Zn (10-10)/ML antimonene / ML-r2SCAN+rVV10 / energy per unit area to separate the interface into unrelaxed slabs 0.43 J m⁻²
Cu (111)/ML PdSe2 / ML-r2SCAN+rVV10 / energy per unit area to separate the interface into unrelaxed slabs 1.87 J m⁻²